Machine-learning estimates, not calculations

crystal, symmetry, case, method, result
cuprite Cu2O, -, Ta occupying one Cu site adjacent to the Cl-on-O substitution, estimated HSE06, binding energy of the pair in charge state +3 -1.11 eV
bixbyite Y2O3, -, complex of the Ga_O substitutional defect and the Sn_Y substitutional defect at nearest-neighbour separation, ML-HSE06, binding energy in the neutral charge state 2.86 eV
bixbyite In2O3, -, Y atom occupying an In site beside a F_O substitution, ML-HSE06, binding energy of the +1 complex 0.1 eV
β-Ga2O3, C2/m, single C atom replacing O and a single C atom replacing Ga side by side, surrogate HSE06, binding energy evaluated at the conduction band's bottom 3.17 eV
rutile SnO2, -, Cd on the Sn site paired with F on the O site, estimated HSE06, "binding energy, neutral complex from neutral partners 3.08 eV"
wurtzite GaN, -, Ge on the Ga site next to Zn replacing a Ga atom, ML-predicted HSE06, binding energy of the neutral pair 3.38 eV
zinc-blende ZnS, -, Cl_S-I_S pair, ML-HSE06, complex binding energy for total charge 0 0.44 eV
diamond-cubic Ge, Fd-3m, P on Ge's site next to Te on Ge's site, ML-estimated HSE06, E_B (neutral) 0.33 eV
wurtzite ZnO, P63mc, nearest-neighbour configuration of one In atom in place of a host Zn atom and a single C interstitial, surrogate HSE06, fixed-charge binding energy (q = +3) -1.21 eV
theta-Al2O3, -, germanium substituting for aluminum beside arsenic at an aluminum site, ML-HSE06, binding energy (positive if they attract) (As_Al(-2) + Ge_Al(-1) → As_Al–Ge_Al(-3)) -0.26 eV
zinc-blende GaAs, -, boron in place of one gallium atom next to a lanthanum atom occupying a gallium site, estimated HSE06, neutral complex dissociation energy 0.28 eV
HfZrO4, Pc, "As_Hf-Y_Hf complex, an ordered alloy", ML-estimated HSE06, binding energy (Fermi level at the conduction band's bottom) -0.21 eV